* Cu2 La2 Pt1 Sn1 [P-6m2]: ML-DFT-HSE06 predicted energy gap 0.00 eV
* As1 B1 F1 [I4_1/amd]: ML-HSEsol predicted energy gap 2.07 eV
* C3 Hf7 Mg1 N5 [I4/mmm]: ML-DFT-HSE06 predicted energy gap 0.00 eV
* Bi2 O4 Pb1 [Pcc2]: ML-DFT-HSE06 predicted energy gap 2.53 eV